ML estimates.

InAlAs₂(001) covered by ZrRuSi by ML-r2SCAN with HSE06 band edges (remark: this method failed a lab check) → φ_Bn 0.55 eV